| Compound | Method | Remark | Unrelaxed work of adhesion [J/m^2] |
|---|---|---|---|
| Al3Lu/HfO2 gate stack | ML-DFT (r2SCAN) | a learned potential made the glass | 2.34 |